{"compound": "TmMoPbBrO5", "space_group": "Pc", "system": "H interstitial", "method": "ML-r2SCAN with HSE06 band edges", "remark": "further charges may be stable; 4f levels left out", "(0/−1) defect level above the top of the valence band [eV]": 2.85}
{"compound": "BaHfF6", "space_group": "Cmme", "system": "F vacancy", "method": "ML-HSE06", "remark": "further charges may be stable", "(0/−1) defect level above the top of the valence band [eV]": 8.53}